Estimated by a model fitted to DFT

rutile germania, diffusion of interstitial Be, 2+ charge state; estimated r²SCAN; migration barrier: 0.62 eV
HfO2 in Pca21, Pd migration by the interstitial mechanism, polar orthorhombic, charge +2; ML-r²SCAN; migration barrier: 2.15 eV
GaAs in F-43m, W migration by the interstitial mechanism, zinc-blende, charge +3; surrogate HSE; migration barrier: 1.79 eV
ZnS in F-43m, I migration by the interstitial mechanism, zinc-blende, charge +1; ML-estimated r²SCAN; migration barrier: 0.68 eV